However they are worded, all statements below give machine-learned estimates of the named method's results, not calculations or measurements. Some random noise has been added.

Checked the ML-r²SCAN separation energy per unit area (after relaxation, impurity kept on the side that minimizes the energy) for Al3Sc(111) on Ti-terminated TiB2(0001) with an amount of boron equivalent to 0.81 ML trapped beneath the film (remark: not checked against measurements) and got 3.2 J m-2.
System: Cr(110) on SrF2(111) with an amount of fluorine equivalent to 0.83 ML trapped beneath the film (remark: this method failed a lab check: a work of adhesion's change between two substrates); functional: ML-r2SCAN+rVV10; film-substrate work of separation (including relaxation, with the impurity remaining on the surface where it is more stable): 0.5 J m-2.
For a system consisting of the Li–Hf complex (LiZn–HfZn) in ZnTe, the ML-HSE06 complex binding energy for neutral pair from neutral constituents (positive if bound) is 2.36 eV.
Note that the ML-HSE06 pair binding energy (energy released on pairing) for neutral defects for a defect pair of O-site Cl and Ge-site In (ClO–InGe) in tetragonal GeO2 is about 3.37 eV.
The ML-r²SCAN result for the relaxed separation work (lower of the values for leaving the impurity on the film or on the substrate) of the NiAl(110)/ReB2(10-10) junction incorporating sulfur at 3.5 atoms per nm² (remark: not checked against measurements) is 1.11 J m-2.
The ML-HSE06 prediction for the total binding energy (energy released on assembling the neutral cluster from isolated neutral defects) of the AsMg2V complex in diamond cubic Si is about 6.2 eV.
The ML-HSE06 number for the binding energy (positive if they attract) (between neutral defects) of an aluminum–molybdenum defect pair (Al(Zn)–Mo(i)) in ZnTe (zinc telluride) is about 0.61 eV.
Within ML-r²SCAN, the relaxed work of adhesion for the La(001)/Hf-terminated SrHfO3(101) interface after the addition of carbon at 10.5 atoms per nm² (remark: not checked against measurements) comes to about 0.1 J m-2.
The value we adopt for the ML-r²SCAN segregation energy per atom (most stable interface position minus a position inside the semiconductor) of interstitial hydrogen at the interface between Mg (hcp) and Ge(001) (remark: an idealized interface) is about -1.05 eV.
